amorphous Ag44Y39Zr17 oxide; ML-r2SCAN+rVV10 (remark: a learned potential made the glass); tensile modulus: 87 GPa